Surrogate-model predictions for real and hypothetical materials (not simulated directly).

[ML-DFT-r2SCAN] PtCoO₂/AlAs(110) contact: specific interface energy γi = -3.37 J m-2
[ML-DFT-r2SCAN] Ti₃Pt₅/In₂AsP(110) contact: specific interface energy γi = 0.80 J m-2